Neural-network predictions.

formula, functional, result
Fm-3m Rb2O(111) on P63mc MgTe(10-10), ML-r²SCAN+rVV10 with HSE06 band edges, Ev(Rb2O) - Ev(MgTe) 2.40 eV
SrWO4(101)/SrAgP(0001), ML-r²SCAN+rVV10 with HSE06 band edges, Ev(SrWO4) - Ev(SrAgP) -5.28 eV
K2HgO2(001)/AlSb(100), ML-r²SCAN+rVV10 with HSE06 band edges, Ev(K2HgO2) - Ev(AlSb) -1.41 eV
Ca2SnO4(010)/K2PtCl4(201), ML-r²SCAN+rVV10 with HSE06 band edges, Ev(Ca2SnO4) - Ev(K2PtCl4) -0.10 eV
Ar(111)/InSe(0001) [P-6m2], ML-r²SCAN+rVV10 with HSE06 band edges, Ev(Ar) - Ev(InSe) -5.40 eV
"R-3m KLaS2(10-14) on F-43m GaAs(100), fit 2", ML-r²SCAN+rVV10 with HSE06 band edges, Ev(KLaS2) - Ev(GaAs) -2.07 eV
CuBr(110)/tetragonal GeO2(100), ML-r²SCAN+rVV10 with HSE06 band edges, Ev(CuBr) - Ev(GeO2) 3.23 eV
ThS2(001)/GaAs(110), ML-r²SCAN+rVV10 with HSE06 band edges, Ev(ThS2) - Ev(GaAs) -0.92 eV
SrHfO3(001)/BaAgP(10-10), ML-r²SCAN+rVV10 with HSE06 band edges, Ev(SrHfO3) - Ev(BaAgP) -3.85 eV
KAuO2(010)/Na2S(110), ML-r²SCAN+rVV10 with HSE06 band edges, Ev(KAuO2) - Ev(Na2S) -0.05 eV
P41212 SiO2(101) on Fm-3m LiBr(100), ML-r²SCAN+rVV10 with HSE06 band edges, Ev(SiO2) - Ev(LiBr) -1.98 eV
R-3m CdCN2(01-12) on I-4 Cu2ZnSnS4(100), ML-r²SCAN+rVV10 with HSE06 band edges, Ev(CdCN2) - Ev(Cu2ZnSnS4) -0.14 eV